Estimates for ideal, clean interfaces

Crystal, Functional, Remark, Work of separation [J/m2]
Pa-3 RuTe2(100) on R-3m AgScO2(01-12), estimated r²SCAN+rVV10, -, 0.64
Fm-3m NaCl(100) on P-421m BaTe3(001), estimated r²SCAN+rVV10, -, 0.17
Na₃Sb(101̄0) [P6₃/mmc] covered by ZrTe₂(0001) [P3̄m1], estimated r²SCAN+rVV10, this method failed a lab check: work of separation, 0.43
InOF(101) [Fddd] covered by Bi₂Se₃(0001) [R3̄m], estimated r²SCAN+rVV10, -, 0.26
Ta₂Si(101) [I4/mcm] covered by ScGe(010) [Cmcm], estimated r²SCAN+rVV10, -, 2.93
LaInO₃(110) [Pnma] covered by TiP₂S₆(100) [Fdd2], estimated r²SCAN+rVV10, -, 0.81
Cmc21 BaZnF4(010) on P21/m ZrS3(001), estimated r²SCAN+rVV10, -, 0.23
InOF(011) [Fddd] covered by MgCu₂(100) [Fd3̄m], estimated r²SCAN+rVV10, this method failed a lab check: work of separation, 2.07
ThNiSn(110) [F4̄3m] covered by Cu₂GeSe₃(010) [Cc], estimated r²SCAN+rVV10, -, 1.91
CdS(112̄0) [P6₃mc] covered by KI(100) [Fm3̄m], estimated r²SCAN+rVV10, -, 0.43
CrB(021) [Cmcm] covered by LaSn₃(111) [Pm3̄m], estimated r²SCAN+rVV10, -, 2.79
TaNi₃(001) [Pmmn] covered by Cu(100) [Fm3̄m], estimated r²SCAN+rVV10, -, 3.92